# A fitted model's guesses for materials that may not exist (not first-principles results)

When P21/c SrNb2O6(010) on F-43m CdTe(111)B is calculated with ML-r2SCAN+rVV10 (remark: this method failed a lab check), the work of separation is 0.54 J m-2.